Estimated by a model fitted to DFT

Q: What does ML-r2SCAN+rVV10 give for Bi(0001) on top of MgWO4(−111) (wolframite type) (remark: this method failed a lab check: a work of adhesion's change between two substrates)?
A: The work of separation is 0.33 J/m².

Task: estimate the ML-r2SCAN+rVV10 result for Cu3Au(111) [Pm-3m]/BeO(0001)B [P6_3mc] (remark: this method failed a lab check: work of separation).
Answer: work of separation 1.16 J/m²

Q: What does ML-r2SCAN+rVV10 give for Cr(111) [Im-3m]/SrMg(100) [Pm-3m]?
A: The work of separation is 2.28 J/m².

Task: estimate the ML-r2SCAN+rVV10 result for PtTe2(0001) [P-3m1]/Pt2Ge3(100) [Pnma].
Answer: work of separation 1.24 J/m²

Q: What does ML-r2SCAN+rVV10 give for Pt3Si(110) [C2/m]/Fe(110) [Im-3m]?
A: The work of separation is 4.41 J/m².

Q: What does ML-r2SCAN+rVV10 give for Pm-3m FeRh(100) on Pmn21 WTe2(001)?
A: The work of separation is 1.56 J/m².

Q: What does ML-r2SCAN+rVV10 give for TiN(001) on top of W2C(101) (ζ-Fe2N type) (remark: this method has passed no lab check, and failed one on pairs that react)?
A: The work of separation is 3.05 J/m².

Task: estimate the ML-r2SCAN+rVV10 result for CuZn(110) on top of HfN(001) (rock salt type) (remark: this method has passed no lab check, and failed one on pairs that react).
Answer: work of separation 2.49 J/m²

Q: What does ML-r2SCAN+rVV10 give for Ni2In3(01-11) [P-3m1]/FeRh(100) [Pm-3m]?
A: The work of separation is 3.58 J/m².

Task: estimate the ML-r2SCAN+rVV10 result for Cr(110) on top of Hf-terminated HfB2(0001) (aluminium diboride type) (remark: this method has passed no lab check, and failed one on pairs that react).
Answer: work of separation 4.96 J/m²

Task: estimate the ML-r2SCAN+rVV10 result for P63/mmc ZrNi3(0001) on P63mc BeO(0001)A (remark: this method failed a lab check: work of separation).
Answer: work of separation 1.88 J/m²

Task: estimate the ML-r2SCAN+rVV10 result for Pnma Pt2Ge3(100) on Pbcn W2C(101).
Answer: work of separation 4.1 J/m²

Q: What does ML-r2SCAN+rVV10 give for Zr3Te(100) [I-4]/TaN(10-10) [P-6m2]?
A: The work of separation is 2.61 J/m².

Task: estimate the ML-r2SCAN+rVV10 result for Cu2SnTe3(121) [Imm2]/PbSe(110) [Fm-3m] (remark: this method failed a lab check: work of separation).
Answer: work of separation 0.54 J/m²

Task: estimate the ML-r2SCAN+rVV10 result for TaC(100) [Fm-3m]/PrHg(110) [Pm-3m].
Answer: work of separation 1.83 J/m²

Q: What does ML-r2SCAN+rVV10 give for Pm-3m CsPbBr3(100) on I4/mmm Ba2ZnN2(001)?
A: The work of separation is 0.85 J/m².

Q: What does ML-r2SCAN+rVV10 give for TaB(010) [Cmcm]/PdGe(101) [Pnma]?
A: The work of separation is 4.04 J/m².

Q: What does ML-r2SCAN+rVV10 give for ZrAl3(001) [I4/mmm]/Pt2Si(112) [I4/mmm]?
A: The work of separation is 3.42 J/m².

Task: estimate the ML-r2SCAN+rVV10 result for I4/m Zr5Te4(110) on P63/mmc Hf(10-11).
Answer: work of separation 2.01 J/m²

Task: estimate the ML-r2SCAN+rVV10 result for YGe(001) [Cmcm]/Au(100) [Fm-3m].
Answer: work of separation 2.51 J/m²

Q: What does ML-r2SCAN+rVV10 give for P21/c As2Se3(010) on Fm-3m BaF2(110)?
A: The work of separation is 0.35 J/m².

Q: What does ML-r2SCAN+rVV10 give for Nb3Si(100) [P4_2/n]/GdScO3(110) [Pnma] (remark: this method failed a lab check: work of separation)?
A: The work of separation is 2.43 J/m².

Task: estimate the ML-r2SCAN+rVV10 result for IrP3(100) [Im-3]/Si3Ge(110) [P-4m2] [diamond structure (100)].
Answer: work of separation 1.82 J/m²

Q: What does ML-r2SCAN+rVV10 give for LiZn(111) [Fd-3m]/Cs2ZrCl6(111) [Fm-3m] (remark: this method failed a lab check: work of separation)?
A: The work of separation is 0.42 J/m².

Task: estimate the ML-r2SCAN+rVV10 result for TiO(201) [C2/m]/LaInO3(100) [Pnma] (remark: this method failed a lab check: work of separation).
Answer: work of separation 2.51 J/m²

Q: What does ML-r2SCAN+rVV10 give for Pmc21 AlGaN2(110) [wurtzite (10-10)] on Pmn21 Cu2HgSiS4(110)?
A: The work of separation is 0.88 J/m².

Task: estimate the ML-r2SCAN+rVV10 result for Ti(10-11) [P6_3/mmc]/Ni3Sn4(100) [C2/m].
Answer: work of separation 3.91 J/m²

Task: estimate the ML-r2SCAN+rVV10 result for TiSi(210) [Pnma]/ZnGeN2(100) [Pna2_1] (remark: this method failed a lab check: work of separation).
Answer: work of separation 2.29 J/m²

Task: estimate the ML-r2SCAN+rVV10 result for P6/mmm LaZn5(0001) on P4/nmm BiOCl(001) (remark: this method failed a lab check: work of separation).
Answer: work of separation 0.5 J/m²

Q: What does ML-r2SCAN+rVV10 give for IrGe(101) [Pnma]/CdSe(10-10) [P6_3mc] (remark: this method failed a lab check: work of separation)?
A: The work of separation is 1.47 J/m².

Task: estimate the ML-r2SCAN+rVV10 result for ZrO2(100) [P4_2/nmc]/CuInO2(01-12) [R-3m].
Answer: work of separation 1.33 J/m²

Q: What does ML-r2SCAN+rVV10 give for Cr(110) on SrMoO3(110) (cubic perovskite structure) (remark: this method has passed no lab check, and failed one on pairs that react)?
A: The work of separation is 2.84 J/m².